| crystal | symmetry | system | method | remark | result |
|---|---|---|---|---|---|
| tetragonal calcium tetrafluoroborate (Ca(BF4)2) | I41/acd | - | ML-DFT (r2SCAN) | - | effective mass of a hole (m*h) 14.8 m₀ |
| interface of AlAsP (P content 75%) with In0.5625Ga0.4375As0.875P0.125 grown on InP(110) | - | - | ML-HSE06 + SOC | this method failed a lab check | valence band offset ΔEv (positive if lower in In0.5625Ga0.4375As0.875P0.125) -0.53 eV |
| Re3PtGe2O | Fd-3m | - | ML-DFT (r2SCAN) | - | elastic shear modulus 84 GPa |
| Fm-3m Ag(100) on Cmcm CaSO4(001) | - | - | ML-r2SCAN+rVV10 | this method failed a lab check | interface separation energy 0.38 J/m2 |
| amorphous SiO2/HfO2 with an oxide layer of 75% Tl and 25% Lu | - | - | ML-DFT (r2SCAN) | a learned potential made the glass; this method failed a lab check; the HfO2 is largely crystalline | gate threshold voltage shift -0.972 V |
| trigonal NbTa8Hf7C8 | P3m1 | - | ML-DFT (r2SCAN) | - | elastic shear modulus 126 GPa |
| hexagonal LaZn5 (10-10) covered by hexagonal Mo2GaC (0001) | - | - | ML-r2SCAN+rVV10 | this method failed a lab check | interface separation energy 3.90 J/m2 |
| interface of InAs with MgS0.0625Se0.375Te0.5625 grown on InAs(001) | - | - | ML-HSE06 + SOC | this method failed a lab check | valence band offset ΔEv (positive if lower in MgS0.0625Se0.375Te0.5625) 0.89 eV |
| cubic AlP (110) covered by tetragonal Ta5Si3 (101) | - | - | ML-r2SCAN+rVV10 | this method failed a lab check | interface separation energy 2.47 J/m2 |
| SrCu2Al3 | P6/mmm | (20-21) surface | an ML model of the study of adsorption in HSE06 (starting from r2SCAN's structures) | - | adsorption energy E_ads of HCOO calculated with the HSE06 hybrid functional -2.96 eV |
| tetragonal Bi8ZnTiS6O9 | P4/nmm | O vacancy (V_O) diffusion, ion charge: -2, path: the easiest | ML-HSE06 on a learned potential's paths | - | Em 0.47 eV |
| interface between Tl (0001) and C40-type TaSi2 (10−11) | - | - | ML-r2SCAN+rVV10 | this method failed a lab check | work of interfacial separation per unit area 1.39 J/m2 |
| P21/c HfO2(11-1) on P63/mmc Na3As(10-10) | - | - | ML-r2SCAN+rVV10 | this method failed a lab check | interface separation energy 0.64 J/m2 |
| tetragonal PbNaRb2F6 | I4/m | - | ML-DFT (r2SCAN) | - | effective mass of a hole (m*h) 6.9 m₀ |
| YNi3/InGaP2 (001) Schottky contact | - | - | ML-r2SCAN with HSE06 band edges | this method failed a lab check | Schottky barrier to the conduction band 0.51 eV |
| tetragonal AgRaSeF | P4/nmm | - | ML-DFT (r2SCAN) | - | high-frequency dielectric constant 5.09 |